Machine-learning estimates, not calculations

Task: estimate the surrogate r2SCAN+rVV10 result for P21/c Pb2O3(100) on Fddd Ag2SO4(011).
Answer: work of separation 1.24 J/m²

Q: What does surrogate r2SCAN+rVV10 give for I4/mmm Pt2Si(101) on I4/mcm Fe2B(101)?
A: The work of separation is 3.09 J/m².

Task: estimate the surrogate r2SCAN+rVV10 result for Immm Na2PtO2(011) on R-3m CdCN2(01-12).
Answer: work of separation 0.68 J/m²

Task: estimate the surrogate r2SCAN+rVV10 result for a Ta4N5(001) (I4/m)/tantalum nitride (100) (Fm-3m) junction.
Answer: work of separation 2.48 J/m²

Task: estimate the surrogate r2SCAN+rVV10 result for a dihafnium silicide (001) (I4/mcm)/thorium(111) (Fm-3m) junction.
Answer: work of separation 2.93 J/m²

Q: What does surrogate r2SCAN+rVV10 give for an indium bismuthide (102) (P4/nmm)/Pd3Sn(111) (Pm-3m) junction?
A: The work of separation is 1.65 J/m².

Task: estimate the surrogate r2SCAN+rVV10 result for R-3m B13C2(0001) on R-3m MgB9N(0001) (remark: this method failed a lab check: work of separation).
Answer: work of separation 4.51 J/m²

Task: estimate the surrogate r2SCAN+rVV10 result for a strontium orthotitanate (001) (I4/mmm)/gallium nitride (100) (F-43m) junction.
Answer: work of separation 1.63 J/m²

Q: What does surrogate r2SCAN+rVV10 give for a rubidium azide (112) (I4/mcm)/BaCu2O2(001) (I41/amd) junction?
A: The work of separation is 0.49 J/m².

Q: What does surrogate r2SCAN+rVV10 give for a copper(100) (Fm-3m)/Ti8Se3(001) (C2/m) junction?
A: The work of separation is 2.97 J/m².

Task: estimate the surrogate r2SCAN+rVV10 result for a rhenium(0001) coating on ruthenium dioxide (101) (remark: this method has passed no lab check, and failed one on pairs that react).
Answer: work of separation 3.48 J/m²

Q: What does surrogate r2SCAN+rVV10 give for a nickel monosilicide (001) (Pnma)/Ba2ZnAs2(110) (Ibam) junction (remark: this method failed a lab check: work of separation)?
A: The work of separation is 1.29 J/m².